Q: What does ML-r2SCAN meta-GGA give for the Ru(Tc) alloy at 550 K?
A: The segregation free energy at grain boundaries (ΔF_seg) is -0.1 eV.

Task: estimate the ML-HSE06 + SOC result for In0.75Ga0.25As0.1875P0.8125/InAs on GaP(001) (remark: this method failed a lab check).
Answer: valence band offset ΔEv (positive if lower in InAs) -0.6 eV

Q: What does ML-r2SCAN meta-GGA give for Te as a dilute alloying solute in palladium in Fm3̄m?
A: The impurity solution energy relative to its pure element is -0.8 eV.

Q: What does ML-r2SCAN meta-GGA give for a neutral Ni vacancy in nickel(II) stannate in R3c (Ni-rich)?
A: The defect formation enthalpy ΔHf is 4.8 eV.